Predictions of a model fitted to DFT for possibly hypothetical materials (not simulated directly).

P3121 IrGe4(10-11) on I4/mcm Hf2Ge(211), fit 2
functional: ML-r2SCAN+rVV10
contact potential: 0.50 eV

BaCo(PS₄)F in P2₁2₁2₁
functional: ML-r2SCAN+U shifted to the HSE06 gap
efficiency of an ideal solar cell 0.5 μm thick by direct absorption: 3.1 %

CaZr₇Si₄B₄ in Cmcm
functional: ML-r²SCAN
elastic constant (C33): 231 GPa

Na₂AuSn₃ in P6₃/mmc
functional: ML-r²SCAN
interband ε2 (1 eV): 16.3

NiHfW₃O₁₂ in P2₁3
functional: ML-HSE06
lead of parallel spins over the best other order: 0 meV per magnetic atom

ZrTi₂Cu₆Pd in P4mm
functional: ML-r²SCAN
interband ε2 (0.75 eV): 44.9

film of P4/mmm TiAl(101) on Fm3̄m ZrN(100)
functional: ML-r2SCAN+rVV10
contact potential: 2.29 eV

Na₃Y₂AcS₆ in C2/m
functional: ML-r²SCAN
hole density of states mass: 2.69 m_e

BaAs2Se6 in C2/c, at 300 K
functional: ML-r²SCAN
median speed (heat carriers): 1.31 km/s

BaLiMgMn₃F₁₂ in C2/c
functional: ML-r2SCAN+U shifted to the HSE06 gap
birefringence at long wavelengths: 0.077

SrBiO₂Br in Cmcm
functional: ML-r²SCAN
hole density of states mass: 5.4 m_e

MgPt₃Zr₄ in R3̄m
functional: ML-r²SCAN
cohesive energy: 6.08 eV/atom

CaV₃O₄ in Cm, hydrogen in an interstitial position (Hᵢ)
functional: ML-HSE06
remark: further charges may be stable
transition level below conduction band (+1/0): 1.76 eV

film of Mo₃Ge on Si(111)
functional: ML-r2SCAN with HSE06 band edges
remark: this method failed a lab check
hole barrier: 0.61 eV

Ca₃Sr₄O₇ in Immm
functional: ML-r²SCAN
highest phonon frequency: 529 cm-1

C₂₀H₂₀AgF₆N₄P in I4̄
functional: ML-r2SCAN+rVV10
distance to the next valence band: 0.119 eV